Estimated by a model fitted to DFT

formula; theory; remark; work of separation [J m⁻²]
tetragonal YSi2(001)/NdTe(100) stack; surrogate r²SCAN+rVV10; -; 1.2
TiNb3O6(10-11)/Na2O(110) stack; surrogate r²SCAN+rVV10; -; 2.3
NbAu2(11-20)/TaNi3(010) stack; surrogate r²SCAN+rVV10; -; 4.3
In(101)/PrOCl(001) stack; surrogate r²SCAN+rVV10; this method failed a lab check: work of separation; 0.3
La(001) on RhSi(110) (FeSi structure); surrogate r²SCAN+rVV10; this method has passed no lab check, and failed one on pairs that react; 2.9
KAlF4(001)/GaAsO4(01-12) stack; surrogate r²SCAN+rVV10; -; 0.3
YPt3(110)/SrHg(100) stack; surrogate r²SCAN+rVV10; -; 3.4
CoSi2(111)/BeSe(110) stack; surrogate r²SCAN+rVV10; this method failed a lab check: work of separation; 0.3
Cu2HgSiTe4(110)/BaF2(110) stack; surrogate r²SCAN+rVV10; -; 0.4
Al(001) on a rock salt-type TiN(001) substrate; surrogate r²SCAN+rVV10; this method has passed no lab check, and failed one on pairs that react; 1.4
RbF(100)/CuPN2(101) stack; surrogate r²SCAN+rVV10; -; 0.7
P63/mmc K3Bi(0001) on R-3c LaAlO3(0001); surrogate r²SCAN+rVV10; -; 0.8
Cr(110)/Nb3Sn(110) stack; surrogate r²SCAN+rVV10; -; 4
hexagonal Co(0001)/YNbO4(010) stack; surrogate r²SCAN+rVV10; this method failed a lab check: work of separation; 0.9
Zr5Te4(100)/Ga2Se3(010) stack; surrogate r²SCAN+rVV10; this method failed a lab check: work of separation; 1.1
Be(0001)/SiO2(101) (I-42d) stack; surrogate r²SCAN+rVV10; this method failed a lab check: work of separation; 2
Rh(100)/BeO2H2(011) stack; surrogate r²SCAN+rVV10; this method failed a lab check: work of separation; 0.7
Sm(0001)/HoRh(111) stack; surrogate r²SCAN+rVV10; -; 3.2
Pt(111) on KBr(110) (rock salt structure); surrogate r²SCAN+rVV10; this method failed a lab check: a work of adhesion's change between two substrates; 0.6
Cmce Ga(111) on I-42d MgSiAs2(100); surrogate r²SCAN+rVV10; this method failed a lab check: work of separation; 1.3
CuAlS2(110)/Sb2Te2Se(0001) stack; surrogate r²SCAN+rVV10; -; 0.3
tetragonal PbTiO3(210)/InGaP2(100) [zincblende (110)] stack; surrogate r²SCAN+rVV10; -; 1
Ag3AsS4(010)/PtO2(010) stack; surrogate r²SCAN+rVV10; -; 0.8
TaP(101)/Nb5B6(010) stack; surrogate r²SCAN+rVV10; -; 4